Crystal  Method  Remark  Electron barrier [eV]
ZrW2 on AlAs(001)  ML-r2SCAN with HSE06 band edges  this method failed a lab check  0.7
HfW2/ZnSe (001) interface  ML-r2SCAN with HSE06 band edges  this method failed a lab check  1.1
ErBi/AlSb (110) interface  ML-r2SCAN with HSE06 band edges  this method failed a lab check; 4f levels left out  1.0
ScNiGa2 on AlSb(001)  ML-r2SCAN with HSE06 band edges  this method failed a lab check  0.8
WB on Si(111), with segregated O  ML-r2SCAN with HSE06 band edges  this method failed a lab check  0.6
RuGa/Ge (110) interface  ML-r2SCAN with HSE06 band edges  this method failed a lab check  0.6
YNi3/ZnTe (001) interface  ML-r2SCAN with HSE06 band edges  this method failed a lab check  0.7
Pt3Si/F-terminated diamond (001) interface  ML-r2SCAN with HSE06 band edges  this method failed a lab check  1.9
ZrCu5/GaAs (001) interface  ML-r2SCAN with HSE06 band edges  this method failed a lab check  0.5
Ta5Si3/O-terminated diamond (001) interface  ML-r2SCAN with HSE06 band edges  this method failed a lab check  3.3
NbCr2/AlP (001) interface  ML-r2SCAN with HSE06 band edges  this method failed a lab check  0.6
NiB/AlSb (001) interface  ML-r2SCAN with HSE06 band edges  this method failed a lab check  0.9
CaMg2/4H-SiC (000-1) interface  ML-r2SCAN with HSE06 band edges  this method failed a lab check  2.1
Sc3CoC4 on AlGaAs2(001)  ML-r2SCAN with HSE06 band edges  this method failed a lab check  0.6
ErAu/β-Ga2O3 (001) interface  ML-r2SCAN with HSE06 band edges  this method failed a lab check; 4f levels left out  -0.1
LaPd5/Si (001) interface, with segregated Sn  ML-r2SCAN with HSE06 band edges  this method failed a lab check  0.6
RhIn on Cd2SeTe(110)  ML-r2SCAN with HSE06 band edges  this method failed a lab check  0.0
Er5Si3/Si (111) interface, with segregated Pt  ML-r2SCAN with HSE06 band edges  this method failed a lab check; 4f levels left out  0.3
ZrBi/SiGe (001) interface  ML-r2SCAN with HSE06 band edges  this method failed a lab check  0.4
TaPt2/O-terminated diamond (001) interface  ML-r2SCAN with HSE06 band edges  this method failed a lab check  3.2
TaB2/F-terminated diamond (110) interface  ML-r2SCAN with HSE06 band edges  this method failed a lab check  0.9
VP on InAlP2(001)  ML-r2SCAN with HSE06 band edges  this method failed a lab check  1.2
Pb/diamond (111) interface  ML-r2SCAN with HSE06 band edges  this method failed a lab check  4.1
Nb3In/GaN (10-10) interface  ML-r2SCAN with HSE06 band edges  this method failed a lab check  0.9
Sc2Sb/4H-SiC (000-1) interface  ML-r2SCAN with HSE06 band edges  this method failed a lab check  1.2
Er2Pt on Si(001), with segregated Al  ML-r2SCAN with HSE06 band edges  this method failed a lab check; 4f levels left out  0.2
CuS/SiGe (110) interface  ML-r2SCAN with HSE06 band edges  this method failed a lab check  0.6
Re3B/ZnSe (110) interface  ML-r2SCAN with HSE06 band edges  this method failed a lab check  0.7
Au3Zn on GaN(000-1)  ML-r2SCAN with HSE06 band edges  this method failed a lab check  1.8
Ga/3C-SiC (110) interface  ML-r2SCAN with HSE06 band edges  this method failed a lab check  0.7
TaRh3/CdZnTe2 (001) interface  ML-r2SCAN with HSE06 band edges  this method failed a lab check  0.9
La5Si3/4H-SiC (000-1) interface  ML-r2SCAN with HSE06 band edges  this method failed a lab check  2.1